Surrogate-model predictions

zinc-blende GaAs (F-43m), Cu on Ga's site next to Li on Ga's site
functional: surrogate HSE06
remark: shallow levels aren't counted
ε(2−/3−) − E_v: 0.77 eV

ZnTe, Cu interstitial next to a K interstitial
functional: ML-predicted HSE06
remark: shallow levels aren't counted
ε(2+/0) − E_v: 1.58 eV

alpha-SnO (P4/nmm), As on O's site next to Mg on Sn's site
functional: ML-HSE06
binding energy (As_O¹⁻ + Mg_Sn⁰ + h⁺ -> (As_O-Mg_Sn)⁰, > 0 is attractive): 0.59 eV

alpha-quartz SiO₂ (P3₂21, #154), Be replacing Si next to a F interstitial
functional: ML-estimated HSE06
remark: shallow levels aren't counted
ε(1+/0) − E_v: 0.74 eV

Si, Au at a substitutional site next to Au at a substitutional site
functional: ML-estimated HSE06
binding energy (Au_Si⁰ + Au_Si⁰ -> (Au_Si-Au_Si)⁰, > 0 is attractive): 1.57 eV

GaP, Cu interstitial next to a H interstitial
functional: ML-estimated HSE06
binding energy (neutral defects, > 0 is attractive): 2.29 eV

GaN, vacancy-mediated P diffusion on the N sublattice, +3 charge state
functional: ML-estimated HSE06
migration barrier: 3.2 eV

Si₂N₂O (Cmc2₁, #36), Cu replacing Si next to Mg replacing Si
functional: estimated HSE06
remark: shallow levels aren't counted
ε(4−/5−) − E_v: 4.73 eV

BN (F-43m), As on N's site next to C on B's site
functional: surrogate HSE06
remark: shallow levels aren't counted
ε(1+/1−) − E_v: 4.61 eV

rutile SnO2 (P42/mnm), Sb on Sn's site next to interstitial N
functional: surrogate HSE06
remark: shallow levels aren't counted
E_c − ε(2+/1+): 1.32 eV

monoclinic HfO₂, Cu interstitial next to a vanadium interstitial
functional: ML-estimated HSE06
binding energy (Cuᵢ¹⁺ + vanadiumᵢ¹⁺ -> (Cuᵢ-vanadiumᵢ)²⁺, > 0 is attractive): 0.23 eV

m-ZrO₂, Si replacing Zr next to a vanadium interstitial
functional: estimated HSE06
binding energy (Si_Zr¹⁺ + vanadiumᵢ³⁺ -> (Si_Zr-vanadiumᵢ)⁴⁺, > 0 is attractive): 0.63 eV